Machine-learning estimates, not calculations

* alpha-Al2O3 (space group R-3c), Sr on Al's site next to Te on O's site: ML-HSE06 (remark: shallow levels aren't counted) transition level below conduction band (0/-1) 5.17 eV